Estimates for ideal, clean interfaces

Within estimated r2SCAN+rVV10, CoAl(110) on Li-ended LiAlO2(101) (γ-LiAlO2 structure) (remark: this method failed a lab check: a work of adhesion's change between two substrates) is found to have an interfacial cleavage energy of 0.87 J/m².
Fm-3m RbCl(100) on P-421m BaS3(100) was studied in estimated r2SCAN+rVV10, where its work of separation (WoS) equals 0.27 J/m².
a tetragonal MgF$_2$ (100)/orthorhombic Gd$_3$GaO$_6$ (110) junction was studied in estimated r2SCAN+rVV10, where its work of separation (WoS) equals 0.98 J/m².
a tetragonal SrGa$_4$ (101)/rhombohedral NiS (11$\bar{2}$0) junction was studied in estimated r2SCAN+rVV10, where its work of separation (WoS) equals 1.62 J/m².
Within estimated r2SCAN+rVV10, CuZn(110) on MoSi2(101) (molybdenum disilicide structure) (remark: this method has passed no lab check, and failed one on pairs that react) is found to have an interfacial cleavage energy of 2.96 J/m².
Fm-3m Rh(110) on Pnma SrHfO3(001) was studied in estimated r2SCAN+rVV10 (remark: this method failed a lab check: work of separation), where its work of separation (WoS) equals 1.71 J/m².
a cubic CdSe (111)A/B3 AlSb (111)B junction was studied in estimated r2SCAN+rVV10, where its work of separation (WoS) equals 1.44 J/m².
P63/mmc Sm(0001) on Pm-3m YAg(110) was studied in estimated r2SCAN+rVV10, where its work of separation (WoS) equals 2.05 J/m².
a bct In (001)/cubic MgSe (100) junction was studied in estimated r2SCAN+rVV10 (remark: this method failed a lab check: work of separation), where its work of separation (WoS) equals 0.44 J/m².
a monoclinic Nb$_2$Se (100)/cubic Yb (110) junction was studied in estimated r2SCAN+rVV10, where its work of separation (WoS) equals 1.52 J/m².
an orthorhombic YCuS$_2$ (100)/trigonal La$_2$O$_2$S (01$\bar{1}$1) junction was studied in estimated r2SCAN+rVV10, where its work of separation (WoS) equals 0.76 J/m².
Within estimated r2SCAN+rVV10, a cubic FeRh (110)/cubic SrSe (100) junction (remark: this method failed a lab check: work of separation) is found to have a work of separation (WoS) of 1.41 J/m².
Within estimated r2SCAN+rVV10, the IrO$_2$ (101) (rutile structure)/AgMg (110) interface (remark: this method has passed no lab check, and failed one on pairs that react) is found to have an interfacial cleavage energy of 2.77 J/m².
the YAlO$_3$ (010) (orthorhombic perovskite structure)/Ca (001) interface was studied in estimated r2SCAN+rVV10 (remark: this method failed a lab check: a work of adhesion's change between two substrates), where its interfacial cleavage energy equals 2.68 J/m².
Within estimated r2SCAN+rVV10, a bixbyite Lu$_2$O$_3$ (100)/cubic KCl (100) junction is found to have a work of separation (WoS) of 0.91 J/m².
an orthorhombic Pd$_7$Se$_4$ (010)/cubic SrO (100) junction was studied in estimated r2SCAN+rVV10 (remark: this method failed a lab check: work of separation), where its work of separation (WoS) equals 0.97 J/m².